# Values estimated by a neural network for real and hypothetical materials (not calculations)

| crystal | symmetry | functional | unscreened plasma frequency [eV] |
|---|---|---|---|
| Sr7Ir2S2 | No. 44 | ML-DFT-r2SCAN | 1.46 |